BaNb₆CdSiPd in I4mm was studied in ML-r²SCAN, where its ρ(300 K) equals 52 micro-ohm cm.
Within ML-r²SCAN, the (100) SrZrGeO₅ surface in C2/c (from the bulk band edges) is found to have a valence band maximum below the vacuum level of 6.87 eV.
Within ML-r2SCAN+rVV10 with HSE06 band edges, P2₁/c Bi₂O₃ (010) covered by P3̄1c Ti₃O (0001) (remark: this method failed a lab check) is found to have an n-type Schottky barrier height of 1.07 eV.
Ca(HF2)2 in Fddd was studied in ML-r²SCAN, where its formation enthalpy equals -2.80 eV per atom.
Within ML-r²SCAN, amorphous Si47Ta43Ti10 oxynitride with 12% N (remark: a learned potential made the glass) is found to have an energy of formation of -2.67 eV per atom.
Within ML-r2SCAN+rVV10, melt-quenched amorphous 71.8ZrO₂·19.9Ta₂O₅·8.3Y₂O₃ (remark: a learned potential made the glass) is found to have a formation energy E_f of -3.49 eV per atom.
an In₀.₂₅Ga₀.₇₅As/AlP heterostructure on Si₀.₀₆₂₅Ge₀.₉₃₇₅(110) was studied in ML-HSE06 with spin–orbit coupling (remark: this method failed a lab check), where its barrier height for holes going from In₀.₂₅Ga₀.₇₅As to AlP equals 1.10 eV.
Within ML-r2SCAN+rVV10 with HSE06 band edges, a film of Pbca ZnSb (100) on P4₂/mnm TiO₂ (100) is found to have a barrier height for holes going from ZnSb to TiO₂ of 2.88 eV.
Within ML-r2SCAN+rVV10, ScGaHfO₅ in P2₁/m is found to have a CBM effective mass of 0.65 m₀.
Within ML-r2SCAN with HSE06 band edges, promethium at the indium position in indium oxide (In₂O₃) in Ia3̄ (remark: further charges may be stable; 4f levels left out) is found to have an E(0/+) - E_VBM of 0.43 eV.
Within ML-HSE06 with spin–orbit coupling, GaSb/GaAs0.8125P0.1875 on InP(001) (remark: this method failed a lab check) is found to have a barrier height for electrons going from GaSb to GaAs₀.₈₁₂₅P₀.₁₈₇₅ of -0.55 eV.
ZrPt3 on O-terminated diamond(111) was studied in ML-r2SCAN with HSE06 band edges (remark: this method failed a lab check), where its n-type Schottky barrier height equals 3.96 eV.